Estimated by a model fitted to DFT

wurtzite GaN in P63mc, Lu on Ga's site next to interstitial Cl / ML-hybrid DFT (HSE06) / binding energy (positive if they attract) (Lu_Ga(0) + Cl_i(0) → Lu_Ga–Cl_i(0)) 0.5 eV
α-quartz SiO2 in P3221, Fe on Si's site next to P on Si's site / estimated hybrid DFT (HSE06) / binding energy (positive if they attract) (Fermi level at the valence band's top) -0.63 eV
zinc-blende ZnSe in F-43m, C on Zn's site next to interstitial H / ML-estimated hybrid DFT (HSE06) / binding energy (positive if they attract) (C_Zn(0) + H_i(+1) → C_Zn–H_i(+1)) 2.04 eV
monoclinic hafnia in P2₁/c, silicon–scandium defect pair (Si_O–Sc_Hf) / surrogate hybrid DFT (HSE06) / binding energy (positive if they attract) (Fermi level at the host's own trapped hole's level) 1.42 eV
IGZO in P2/m, yttrium–lanthanum defect pair (Y_Zn–La_In), compositionally ordered alloy / ML-estimated hybrid DFT (HSE06) / binding energy (positive if they attract) (between neutral defects) 0.07 eV
carbon in Fd3̄m, pair made of the vanadium interstitial and the oxygen interstitial / ML-hybrid DFT (HSE06) / binding energy (positive if they attract) (between neutral defects) 3.43 eV
h-BN in P63/mmc, O on N's site next to Zr on B's site / ML-estimated hybrid DFT (HSE06) / binding energy (positive if they attract) (O_N(+1) + Zr_B(+1) → O_N–Zr_B(+2)) -0.19 eV
rutile TiO2 in P42/mnm, O on Ti's site next to interstitial C / estimated hybrid DFT (HSE06) / binding energy (positive if they attract) (O_Ti(+2) + C_i(+4) → O_Ti–C_i(+6)) 0.88 eV
4H-SiC in P63mc, N on Si's site next to interstitial Cl / ML-estimated hybrid DFT (HSE06) / binding energy (positive if they attract) (N_Si(0) + Cl_i(+1) → N_Si–Cl_i(+1)) 1.89 eV
alpha-SnO in P4/nmm, Be on Sn's site next to interstitial Sn / ML-estimated hybrid DFT (HSE06) / binding energy (positive if they attract) (Be_Sn(-1) + Sn_i(+2) → Be_Sn–Sn_i(+1)) 1.86 eV
HZO in Pc, sulfur–lanthanum defect pair (S_O–La_Zr), compositionally ordered alloy / surrogate hybrid DFT (HSE06) / binding energy (positive if they attract) (La_Zr(-1) + S_O(+4) → La_Zr–S_O(+3)) 1.07 eV
zincblende cadmium telluride, zirconium–arsenic defect pair (Zr_Cd–As_Te) / ML-estimated hybrid DFT (HSE06) / binding energy (positive if they attract) (As_Te(-1) + Zr_Cd(+2) → As_Te–Zr_Cd(+1)) 0.89 eV
c-indium(III) oxide, hafnium–boron defect pair (Hf_In–B_In) / estimated hybrid DFT (HSE06) / binding energy (positive if they attract) (B_In(0) + Hf_In(+1) → B_In–Hf_In(+1)) 0.18 eV
diamond cubic Si in Fd-3m, Ga on Si's site next to Pd on Si's site / surrogate hybrid DFT (HSE06) / binding energy (positive if they attract) (Ga_Si(-1) + Pd_Si(0) → Ga_Si–Pd_Si(-1)) 0.38 eV
wurtzite aluminum nitride, yttrium–manganese defect pair (Y_Al–Mn_Al) / ML-hybrid DFT (HSE06) / binding energy (positive if they attract) (Mn_Al(0) + Y_Al(0) → Mn_Al–Y_Al(0)) 0.21 eV
beta-silicon nitride, vacancy–phosphorus defect pair (V_Si–P_N) / ML-hybrid DFT (HSE06) / binding energy (positive if they attract) (Fermi level at the conduction band's bottom) 0.76 eV